Estimates for ideal, clean interfaces

| formula | method | remark | ideal work of separation [J/m^2] |
|---|---|---|---|
| I4/mcm Ni2B(110) on Pm-3m CsPbF3(100) | estimated r2SCAN+rVV10 | this method failed a lab check: work of separation | 1.1 |